Approximate values: calculated results with some random noise added.

The short answer is that the approximate DFT-HSE06 Em (3D) for Ru hopping between interstitial positions in diamond-cubic Si (q = 0, unpaired electrons: 2) (remark: By the program's test, r2SCAN's top is a crossing of two electronic states, and not a smooth saddle) is about 1.50 eV.
Modelling Li hopping between interstitial positions in tetragonal SrTiO3 (q = +1) with approximate DFT-HSE06, one finds that the Em (3D) is about 0.7 eV.
For vacancy-mediated S diffusion on the O sublattice in β-Ga2O3 (q = +2), the approximate DFT-HSE06 Em along [0 1 0] is 2.44 eV.
With the approximate DFT-HSE06 functional, the Em (3D) for Pt migration by the interstitial mechanism in MgO (Fm-3m, rock-salt, charge 0) works out to about 0.8 eV.
Within the approximate DFT-HSE06 approximation, the Em along [0 1 0] for In hopping between interstitial positions in θ-Al2O3 (q = +1) takes the value 1.49 eV.
Our approximate DFT-r2SCAN estimate of the Em (3D) for Sb hopping between interstitial positions in garnet Y3Al5O12 (q = +5) (remark: In r2SCAN a form with the displaced host atom further from the guest, or the host further rearranged, lies up to 0.6 eV below the lowest compact form) is about 2.23 eV.
Within approximate DFT-r2SCAN, the Em (3D) for O hopping between interstitial positions in diamond-cubic C (q = 0) comes to 2.87 eV.
Turning to Fe migration by the interstitial mechanism in In2O3 (Ia-3, bixbyite, charge +2, unpaired electrons: 4), the approximate DFT-r2SCAN Em (3D) amounts to about 0.52 eV.
Q: What is the approximate DFT-r2SCAN Em (3D) for F hopping between interstitial positions in fluorite-type CoSi2 (remark: The final single points moved r2SCAN's barrier by -0.30 eV, so it depends on the k-points, or on which electronic state a run finds)? A: 1.73 eV.
Going by approximate DFT-r2SCAN, the Em (3D) for B hopping between interstitial positions in zinc-blende AlAs (q = -1) should be 1.1 eV.
The predicted energy barrier for migration within the (0 0 1) plane for As migration by the interstitial mechanism in MoS2 (P63/mmc, bulk 2H, charge +1, unpaired electrons: 2) (remark: r2SCAN's barrier changed by -0.21 eV from the smaller supercell to the larger, so it may not be converged in the cell's size; If the spin changes on the way, to 0 unpaired electrons, the barrier in r2SCAN could be as low as 0.26 eV; If the spin changes on the way, to 0 unpaired electrons, the barrier in HSE06 could be as low as 0.18 eV), using approximate DFT-r2SCAN, is about 0.31 eV.
For Ru hopping between interstitial positions in wurtzite ZnO (q = +2) (remark: At the highest saddle the closed shell isn't the lowest electronic state; If the spin changes on the way, to 4 unpaired electrons, the barrier in r2SCAN in the smaller cell could be as low as 1.13 eV; If the spin changes on the way, to 2 unpaired electrons, the barrier in r2SCAN could be as low as 1.01 eV; If the spin changes on the way, to 2 unpaired electrons, the barrier in HSE06 could be as low as 1.35 eV), approximate DFT-r2SCAN gives the energy barrier for migration within the (0 0 1) plane as about 1.42 eV.
Approximate DFT-r2SCAN predicts the energy barrier for migration within the (0 0 1) plane for Al hopping between interstitial positions in hexagonal BN (q = +3) to be about 0.67 eV.
In the approximate DFT-r2SCAN description of Ni hopping between interstitial positions in corundum Al2O3 (q = +2, unpaired electrons: 2) (remark: By the program's test, r2SCAN's top is a crossing of two electronic states, and not a smooth saddle), the Em (3D) is about 3.7 eV.
